Surrogate-model predictions for materials that may not exist (not simulated directly).

Within ML-r2SCAN with HSE06's shift, amorphous SiWOxNy (Si:W = 78:22, O:N = 35:65) (remark: a learned potential made the glass; this method failed a lab check) is found to have an estimated Tauc band gap of 3.47 eV.
P42/mnm SnO2(100) on Pnnm OsSb2(110), fit 3 was studied in ML-r2SCAN+rVV10 with HSE06 band edges, where its band offset VBM(SnO$_{2}$) − VBM(OsSb$_{2}$) equals -2.52 eV.
Within ML-r2SCAN+rVV10, CuSb$_{4}$As$_{8}$ in F-43m, cubic is found to have a bulk modulus B of 48.7 GPa.
amorphous Al60La22Sr11Zr7 oxide was studied in ML-r2SCAN with HSE06's shift (remark: a learned potential made the glass; this method failed a lab check), where its estimated Tauc band gap equals 5.77 eV.
Within ML-DFT (r2SCAN), MgAg$_{2}$Ni (112) in I4/mmm, tetragonal is found to have an E$_{vac}$ − E$_{F}$ of 4.23 eV.
Within ML-r2SCAN with HSE06 band edges, the O-terminated diamond (110)–HfPd$_{3}$ interface (remark: this method failed a lab check) is found to have an n-type SBH of 3.43 eV.
Within ML-r2SCAN with HSE06 band edges, ErPt3 on Ge(110) (remark: this method failed a lab check; 4f levels left out) is found to have an n-type SBH of 0.63 eV.
a-Ti$_{0.67}$Si$_{0.2}$W$_{0.13}$O$_{0.321}$N$_{1.206}$ was studied in ML-r2SCAN with HSE06's shift (remark: a learned potential made the glass; this method failed a lab check), where its estimated Tauc band gap equals 2.83 eV.
Within ML-r2SCAN+rVV10 with HSE06 band edges, monolayer SnS2 on TiS2 (remark: this method failed a lab check) is found to have an n-type SBH of 0.89 eV.
SrY$_{2}$S$_{4}$ in Pnma, orthorhombic (calculated at 300 K) was studied in ML-DFT (r2SCAN), where its lattice thermal conductivity κ$_{pure}$ of isotopically pure material equals 2.56 W m⁻¹ K⁻¹.
D03-ordered Fe$_{3}$Al (100) with a monoclinic SrGeO$_{3}$ (11-1) overlayer was studied in ML-r2SCAN+rVV10 (remark: this method failed a lab check), where its W$_{sep}$ equals 1.40 J m-2.
Ba$_{2}$CdGa$_{2}$Se$_{8}$ in P1, triclinic was studied in ML-DFT (r2SCAN), where its effective mass of electrons equals 0.86 m0.